None of the values below was calculated or measured; each is a machine-learned estimate of what the named method would yield. Some random noise has been added.

Based on ML-HSE06, the pair binding energy (neutral charge states, negative if unbound) for the Hf_Ge substitutional defect and an extra Sc atom between lattice sites on neighbouring sites in SiGe (F-43m) is estimated at about 1.2 eV.
In this work, the neutral-state binding energy for the 1NN complex of substitutional As on the Si site with the Br_Si substitutional defect in SiGe, ordered as zinc blende (the real alloy is random) at the ML-HSE06 level is 0.6 eV.
What does ML-HSE06 give for the pair binding strength (energy by which the neutral pair lies below its separate neutral constituents) of the Br_Si substitutional defect in the first coordination shell of Au at a site normally held by Si in SiGe, ordered as zinc blende (the real alloy is random)? 1.8 eV.
Based on ML-HSE06, the binding energy (energy released when two neutral defects form a neutral pair) for Pt on the Ge sublattice and Te substituting for Ge side by side in germanium is estimated at about 1.89 eV.
